ML-DFT-r2SCAN predicts that the (114) surface of W5Sc3 [I4/mcm] has a surface energy of 2.30 J/m².